Estimates, from a fitted model

Columns: ML-estimated a-axis lattice constant [ångströms]; ML-estimated Debye temperature [kelvin]; ML-estimated room-temperature thermal conductivity [W m⁻¹ K⁻¹]; ML-estimated volume per atom [Å³]
Nd₂Pt₂N (P4/mbm): 7.5 230 12.3 19.19
Hg₂ZnSi₂O₇ (P4̄2₁m): 8.3 304 2.18 13.12
V₀.₉₂Ru₀.₀₈ (P6/mmm): 6.6 430 25.0 13.68
BaZr4 (P63/mmc): 5.38 201 7.5 28.0
YAgGe (P6₃mc): 6.26 337 2.49 20.5
InGa₂ (P4/mmm): 3.80 170 64 21.1
CsBaF₃ (Pm3̄m): 4.83 226 1.55 23.4
Cu3MoO6 (Pa-3): 8.4 372 2.51 12.44
Ce₆Cd₄Rh₁₃ (Im3̄m): 7.3 218 10.9 18.30
ytterbium trihydride (P3̄c1): 4.88 348 4.69 9.37
YbSn₅Rh (P4/mmm): 5.49 214 16.5 23.6
Hf₄Cr₂N (Fd3̄m): 11.0 288 3.44 16.23
Sn₆GeO₈ (P6₃mc): 8.9 256 1.98 18.42
Eu₀.₉₆K₀.₀₄Mn₂As₂ (P3̄m1): 4.22 261 4.39 23.0
ordered Mg₁.₅Cd₀.₅Au (Fd3̄m): 9.2 226 71 18.74
EuSi₂Pt₄Rh (P4/mmm): 5.90 235 12.9 16.43
CaRh₄Ge₁₁Si (Im3̄): 8.2 301 6.3 17.30
Cs₃Li₃Y₂Cl₁₂ (Ia3̄d): 10.8 205 0.75 28.4
Na₂SrNi(TaO₄)₂ (P3̄m1): 4.39 426 1.85 12.39
Cs6K3BSb4 (P63/mmc): 10.2 116 0.51 43.5
KTa3Se2O12 (P-3m1): 5.50 307 2.16 14.98
BaY0.1Gd0.9Mn2O5 (P4/nmm): 4.90 395 2.52 13.23
Ti₀.₉₄₀₈Ho₀.₀₁₉₂V₀.₂₁Cr₁.₈₃ (Fd3̄m): 7.8 473 27.0 13.88
BaPSe (P6₃/mmc): 6.9 220 1.35 29.5
FeCr₀.₁Ni₀.₉ (P4/mmm): 2.83 438 61 11.59
K₂HoO (Fm3̄m): 6.23 170 6.7 34.1
MnNbZn (P6₃/mmc): 4.71 385 9.2 14.74
LiCaCO₃F (P6̄2m): 5.73 472 2.40 12.07
La₄VPt (F4̄3m): 13.0 152 0.87 29.5
Cu₂Mn₂Br₂O₅ (P4̄): 6.5 257 2.78 15.74
LuRh₂Mg (Fm3̄m): 5.77 305 117 16.69
Zn2NiWO6 (R-3m): 5.08 429 2.65 10.57